{"compound": "tetragonal Mn4Zn5", "space_group": "I4/mmm", "method": "ML-r2SCAN meta-GGA", "remark": "without LO-TO splitting", "top optical phonon [cm⁻¹]": 234}
{"compound": "La12Cu5Al", "space_group": "Immm", "method": "ML-r2SCAN meta-GGA", "resistivity at 300 K [μΩ cm]": 274}
{"compound": "Mo alloyed with P (T = 900 K)", "method": "ML-r2SCAN meta-GGA", "free energy of segregation to grain boundaries [eV]": -1.75}
{"compound": "Ti6FeRu", "space_group": "I4/mmm", "system": "(210) surface", "method": "ML-RPBE", "adsorption energy of H by RPBE [eV]": -0.96}
{"compound": "Ga0.5625Al0.4375N/Al0.9375In0.0625N heterostructure on a (0001) GaN substrate", "method": "ML-HSE06 + SOC", "remark": "this method failed a lab check", "electron barrier from the first layer into the second [eV]": 0.48}
{"compound": "film of P3HfC4 on zinc telluride (110)", "method": "ML-r2SCAN with HSE06 band edges", "remark": "this method failed a lab check", "electron barrier [eV]": 1.07}
{"compound": "Mo alloyed with H (T = 700 K)", "method": "ML-r2SCAN meta-GGA", "free energy of segregation to grain boundaries [eV]": -0.83}
{"compound": "Ti2CCl2/1L hafnium disulfide contact", "method": "ML-r2SCAN+rVV10 with HSE06 band edges", "remark": "this method failed a lab check", "electron barrier [eV]": 0.25}
{"compound": "orthorhombic FeAlSi2", "space_group": "Cmce", "method": "ML-r2SCAN meta-GGA", "remark": "without LO-TO splitting", "top optical phonon [cm⁻¹]": 482}
{"compound": "amorphous Ti62C38 oxynitride with 11% N", "method": "ML-r2SCAN+rVV10", "remark": "a learned potential made the glass", "formation energy [eV/atom]": -2.66}
{"compound": "amorphous B14P13.4Nb5.2O67.4", "method": "ML-r2SCAN with HSE06's shift", "remark": "a learned potential made the glass; this method failed a lab check", "predicted Tauc gap [eV]": 4.47}
{"compound": "hexagonal NiN2", "space_group": "P6_222", "system": "N diffusion via vacancies, path: the easiest", "method": "ML-r2SCAN on a learned potential's paths", "migration barrier [eV]": 1.02}
{"compound": "β-AlGaO3/β-In0.25Al0.75GaO3 heterostructure on a (001) β-AlGaO3 substrate", "method": "an ML model of a dielectric-dependent hybrid + SOC", "remark": "this method failed a lab check", "electron barrier from the first layer into the second [eV]": -0.58}
{"compound": "Zn0.25Mg0.75S0.9375Se0.0625/Ge0.65625Si0.34375 heterostructure on a (001) Ge0.90625Sn0.09375 substrate", "method": "ML-HSE06 + SOC", "remark": "this method failed a lab check", "hole barrier from the first layer into the second [eV]": -2.18}
{"compound": "YSbO4", "space_group": "Pa-3", "method": "ML-HSE06 hybrid DFT", "electronic permittivity": 3.78}
{"compound": "rhenium/a-HfO2 interface", "method": "ML-r2SCAN meta-GGA", "remark": "a learned potential made the glass", "unrelaxed work of separation [J/m²]": 2.69}